Approximate values: calculated results with some random noise added.

For reference, the approximate r2SCAN+rVV10 unrelaxed separation energy per unit area for TiC (100)/monolayer WSe2 is about 0.26 J m-2.
Applied to the (O_i–B_Ge) defect complex in zinc blende GeSi (F-43m, no. 216, an ordered alloy), approximate hybrid DFT (HSE06) gives the binding energy of the complex for neutral defects (positive means attraction) as 0.2 eV.
The migration barrier for 3D percolation obtained with approximate hybrid DFT (HSE06) for Na_i migration in CaF2 (Fm-3m, no. 225, fluorite-type, 1+ charge state) is 2.1 eV.
For Ta (110)/monolayer GeSe (remark: the sheet didn't stay whole), approximate r2SCAN+rVV10 gives the unrelaxed separation energy per unit area as about 4.9 J m-2.
As for the (Ti_Hf–C_O) defect complex in ferroelectric orthorhombic HfO2, the (−2/−3) level relative to the valence band maximum with approximate DFT (r2SCAN) comes out at 4.7 eV.
Applied to the (Hf_In–F_O) defect complex in c-In2O3, approximate hybrid DFT (HSE06) gives the binding energy of the complex for neutral defects (positive means attraction) as about 0.0 eV.
As for N_i migration in O3SrTi (I4/mcm, no. 140, tetragonal, 3+ charge state), the migration barrier within the (0 0 1) plane with approximate DFT (r2SCAN) comes out at 0.15 eV.
The Schottky barrier to the conduction band that approximate r2SCAN with HSE06 band edges assigns to the InAlAs2 (001)–Sc3RuC4 interface (remark: this method failed its lab check) is 0.41 eV.
The approximate hybrid DFT (HSE06) interfacial segregation energy relative to bulk Al0.25Ga0.75As for substitutional S on the As site at the Al0.25Ga0.75As/GaAs(001) interface (1.56×10¹⁴ per cm²) is about 0.01 eV.
Property: migration barrier within the (0 0 1) plane; system: Si migration by the interstitial mechanism in AlN (P63mc, wurtzite, charge 0); approximate DFT (r2SCAN) value: about 0.99 eV.
System: the (Ga_i–P_N) defect complex in GaN; functional: approximate hybrid DFT (HSE06); binding energy of the complex for neutral defects (positive means attraction): -0.1 eV.
The predicted ideal work of separation for I-43d Y2C3(110) on P4mm PbTiO3(100) (remark: this method failed a lab check: work of separation), using approximate r2SCAN+rVV10, is about 3.09 J m-2.
Going by approximate hybrid DFT (HSE06), the energy change on moving the impurity from the main interface site to a substitutional site in the third atomic layer of Si for bismuth substituted for germanium or silicon at the interface of Ge grown on Si(001) (1.69×10¹⁴ per cm²) should be about 0.0 eV.
Here the ideal work of separation for Pm-3m NiAl(110) on P-4m2 Si3Ge(112) [diamond structure (110)] (remark: this method failed a lab check: work of separation) is given by approximate r2SCAN+rVV10 as 2.9 J m-2.
For a system consisting of the (As_C–As_C) defect complex in C (Fd-3m, no. 227) (remark: As_C–As_C(0) has rearranged away from the named sites; the host may rearrange around As_C–As_C(0); As_C–As_C(0) may not be converged; As_C–As_C(-1) has rearranged away from the named sites; the host may rearrange around As_C–As_C(-1); As_C–As_C(-1) may not be converged), the approximate hybrid DFT (HSE06) (0/−1) level relative to the valence band maximum is 4.49 eV.
The approximate DFT (r2SCAN) result for the highest transition-state energy among solute hops of Cl migration by the vacancy mechanism in ZnSe (F-43m, zinc-blende, on Se's site, paired with a vacancy of Se, charge +3) (remark: The guest and the vacancy have formal charges of one sign, so they may repel, and be kept together only by the definition) is 0.50 eV.
